Surrogate-model predictions

Crystal, Functional, Remark, Work of separation [J/m²]
I41/amd LuPO4(100) on P63/mmc WSe2(0001), ML-r²SCAN+rVV10, -, 0.32
V(110) on CaO(110) (rock salt structure), ML-r²SCAN+rVV10, this method failed a lab check: a work of adhesion's change between two substrates, 2.31
Fdd2 Y3Ge5(011)/Cmcm LaRh(010), ML-r²SCAN+rVV10, -, 2.19
Fm-3m La(111)/Fm-3m InTe(100), ML-r²SCAN+rVV10, -, 1.97
Fm-3m Rh(110)/F-43m GaAs(111)B, ML-r²SCAN+rVV10, this method failed a lab check: work of separation, 3.42
Pnnm CuSe2(010) on C2/m Ga4GeO8(20-1), ML-r²SCAN+rVV10, this method failed a lab check: work of separation, 0.27
P-421c Pd4Se(001)/I-42m Cu2ZnGeS4(001), ML-r²SCAN+rVV10, this method failed a lab check: work of separation, 1.76
Fd-3m YPt2(111)/I4/mmm Gd2BiO2(001), ML-r²SCAN+rVV10, -, 3.01
Fm-3m ScB12(110)/Fd-3m YIr2(110), ML-r²SCAN+rVV10, -, 4.93
C2/m BaBiO3(010)/Fm-3m PbSe(110), ML-r²SCAN+rVV10, -, 0.78
P4/mmm TlAlF4(001) on P63mc CdSe(11-20), ML-r²SCAN+rVV10, -, 0.31
I4/mmm NbGa3(001)/P4/nmm BaHCl(001), ML-r²SCAN+rVV10, this method failed a lab check: work of separation, 0.47
P63/mcm Zr5Al3C(10-10)/F-43m CdTe(110), ML-r²SCAN+rVV10, this method failed a lab check: work of separation, 1.51
Pnnm InS(010)/C2/m Sb2AsS2(20-1), ML-r²SCAN+rVV10, -, 0.32
P4/mmm TaRu(111) on P63/mmc Hf3Al3C5(0001), ML-r²SCAN+rVV10, -, 3.65
interface between Ti(0001) and MoB2(01−12) (rhombohedral MoB2 type), ML-r²SCAN+rVV10, "this method has passed no lab check, and failed one on pairs that react", 5.95
I4/mmm In(101)/R-3 MgTiO3(0001), ML-r²SCAN+rVV10, this method failed a lab check: work of separation, 0.63
interface between Pb(001) and YTaO4(010) (M′-fergusonite type), ML-r²SCAN+rVV10, this method failed a lab check: a work of adhesion's change between two substrates, 0.4
Im-3m Nb(100)/P-3m1 SrMg2N2(10-11), ML-r²SCAN+rVV10, this method failed a lab check: work of separation, 1.71
Im-3m V(110) on Pm-3m FeCo(110), ML-r²SCAN+rVV10, -, 5.58
Fm-3m TaC(100)/C2/m Sc2Si2O7(010), ML-r²SCAN+rVV10, this method failed a lab check: work of separation, 1.45
Pm-3m Fe4N(111)/I4/mcm Ir3Si(101), ML-r²SCAN+rVV10, -, 5.34
P4/nmm ThOSe(001)/Ibam SiSe2(110), ML-r²SCAN+rVV10, -, 0.19
Fm-3m Ni(110) on P63mc CdS(11-20), ML-r²SCAN+rVV10, this method failed a lab check: work of separation, 2.03
Fd-3m PrMg2(100)/Pm-3m YAg(110), ML-r²SCAN+rVV10, -, 1.89
Pnma PbBi2S4(001)/P43212 Cu2S(101), ML-r²SCAN+rVV10, -, 0.84
Cmcm SrSn(001) on P-3m1 Nd2O2Se(01-11), ML-r²SCAN+rVV10, this method failed a lab check: work of separation, 0.62
interface between Os(0001) and Ta-terminated Ta2N(10−11) (ε-Fe2N type), ML-r²SCAN+rVV10, "this method has passed no lab check, and failed one on pairs that react", 5.55
Fm-3m HoTe(100) on Fm-3m Cu(110), ML-r²SCAN+rVV10, -, 1.78
P-3m1 Ag2F(10-10)/Fd-3m CoCr2O4(100), ML-r²SCAN+rVV10, this method failed a lab check: work of separation, 1.95
Im-3m Nb(111)/P212121 ZnO2H2(010), ML-r²SCAN+rVV10, this method failed a lab check: work of separation, 2.55
P-3m1 SnS2(0001)/Fm-3m Na2Se(111), ML-r²SCAN+rVV10, -, 0.3